Approximate values: calculated results with some random noise added.

Checked the approximate HSE06 (−2/0) defect level below the bottom of the conduction band for Ba incorporated on the Hf sublattice adjacent to Sr incorporated on the Hf sublattice (Ba_Hf–Sr_Hf) in baddeleyite-type hafnium dioxide (remark: the host may rearrange around Ba_Hf–Sr_Hf(0)) and got 4.15 eV.
Within the approximate r²SCAN approximation, the energy to transfer the dopant from the Si0.75Ge0.25 interior to the interface for N_Ge or N_Si at the Si0.75Ge0.25/Si(001) interface (0.84×10¹⁴ atoms/cm²) (remark: another sort of site lies lower; the alloy is an ordered stand-in; a nearly equal site gives another shift) takes the value about 0.1 eV.
If you need the φBn for BaSi6 on CdZnTe2(001) (remark: this method failed its lab check), approximate r2SCAN with HSE06 band edges gives -0.1 eV.
The φBp that approximate r2SCAN+rVV10 with HSE06 band edges assigns to the Fm-3m Co2MnSi (211)/I4122 cadmium diarsenide (100) interface (remark: this method failed a lab check: a barrier's change between two metals on one substrate) is 0.80 eV.
Entry for Sc incorporated on the Al sublattice adjacent to Ti incorporated on the Al sublattice (Sc_Al–Ti_Al) in wurtzite aluminium nitride (P63mc): approximate HSE06 association energy for neutral pair from neutral constituents (positive = bound) = about 0.0 eV.
The electron barrier from InSb into Sr2Si obtained with approximate r2SCAN+rVV10 with HSE06 band edges for Pnma Sr2Si(100) on F-43m InSb(110) is 0.3 eV.
Question: For N incorporated on the O sublattice adjacent to Si incorporated on the Sc sublattice (N_O–Si_Sc) in cubic scandium(III) oxide (Ia-3), what is the (+4/+5) defect level above the top of the valence band in approximate r²SCAN? Answer: about -0.4 eV.
Evaluating the ΔE_seg per defect for a Σ19(331) grain boundary in Cu with S in hole 1 and S in hole 2, in a 2-fold cell with approximate LDA (Quantum ESPRESSO, on a learned potential's structure) gives -0.97 eV.
According to approximate PBE0, the (−1/0) defect level above the top of the valence band for C incorporated on the B sublattice adjacent to Si incorporated on the B sublattice (C_B–Si_B) in h-boron nitride equals about 5.7 eV.
The (−1/+1) defect level above the top of the valence band for Al on Zn's site next to a vacancy of Te in ZnTe (F-43m) (remark: the host may rearrange around Al_Zn–v_Te(-1); Al_Zn–v_Te can rearrange into a lower defect), according to approximate r²SCAN, is 0.7 eV.
With the approximate r2SCAN+rVV10 with HSE06 band edges functional, the φBp for the Fm-3m titanium nitride (100)/I41/amd hafnium silicate (110) interface (remark: this method failed a lab check: a barrier's change between two metals on one substrate) works out to 5.88 eV.
